Surrogate-model predictions

We ran estimated r2SCAN+rVV10 on AgMg(110) on TiB(210) (FeB structure) (remark: this method has passed no lab check, and failed one on pairs that react) and found that its ideal work of separation (W_sep) is 2.37 J m-2.